Within ML-r2SCAN, the (10-10) surface of La6NiTe2 (space group P-62m) is found to have a surface formation energy of 0.67 J m⁻². Gd3O3Se (space group R-3, no. 148) was studied in ML-r2SCAN, where its effective mass of electrons equals 0.88 m_e.